ML estimates (not simulated directly):

crystal; space group; functional; remark; predicted band gap [eV]
Ho4Lu2Ga7Ni16; Fm-3m; ML-r²SCAN; 4f levels left out; 0.0
As2BeSi; I-42d; ML-r²SCAN+rVV10; -; 1.3
In3PS3; Cm; ML-r²SCAN+rVV10; -; 1.0
AsCa4S4Y; Immm; ML-r²SCAN; -; 0.8
AlAuCa2; P4/nbm; ML-r²SCAN; -; 0.0
K2HgSe2; P4/nmm; ML-r²SCAN+rVV10; -; 1.3
Ni18Sc6Si11; P1; ML-r²SCAN; -; 0.0
IrSbTh; P-62m; ML-r²SCAN; -; 0.0